Q: What does ML-r²SCAN+rVV10 give for LaZrGe2 (space group P21/m)?
A: The shear modulus is 55 GPa.

Q: What does ML-RPBE give for a (121)-oriented surface of Fe3In2Nb3Pd (space group Pbcn)?
A: The RPBE E_ad(OOH) is 2.3 eV.

Q: What does ML-r2SCAN meta-GGA give for iron cyanamide (space group R-3m)?
A: The electronic part of the relative permittivity (ε_el) is 6.0.

Task: estimate the ML-r²SCAN+rVV10 result for a dilute Li dopant in elemental bismuth-II.
Answer: solution enthalpy referenced to the pure solute element -0.1 eV

Q: What does ML-r²SCAN with hybrid band edges give for the a-Pr0.5Si0.5O1.07N0.46–single-layer WS2 interface (remark: a learned potential made the glass; this method failed a lab check; 4f levels left out)?
A: The conduction band step from WS2 to Pr0.5Si0.5O1.07N0.46 is 2.6 eV.

Q: What does ML-HSE06 hybrid DFT give for a vacant Rb site in rubidium calcium trifluoride (space group P63/mmc) (remark: further charges may be stable)?
A: The trap level E_t − E_v (0/-) is 1.2 eV.

Task: estimate the ML-r²SCAN+rVV10 result for the (100) surface of Bi2MoTe2 (space group C2/m).
Answer: surface energy γ 0.3 J/m2

Task: estimate the ML-r²SCAN+rVV10 result for C8Cu2FLi4N5 (space group C2/c).
Answer: effective mass of a hole (m*_h) 3 m₀

Q: What does ML-r2SCAN meta-GGA give for La4Mg4CuAgHg6 (space group P3m1)?
A: The shear modulus is 22 GPa.

Task: estimate the ML-r²SCAN+rVV10 result for Pb(111) on Ca-ended CaZrO3(010) (orthorhombic perovskite structure) (remark: this method failed a lab check).
Answer: interfacial cleavage energy 0.6 J/m2

Q: What does ML-r²SCAN+rVV10 give for R-3m CaGa2As2(10-14)/R-3c Al2O3(01-12) (remark: this method failed a lab check)?
A: The work of separation (WoS) is 0.9 J/m2.

Task: estimate the ML-r²SCANh result for B2Se5 (space group Pnnm) (remark: without LO-TO splitting).
Answer: highest phonon wavenumber at q = 0 (without LO–TO splitting) 762 cm⁻¹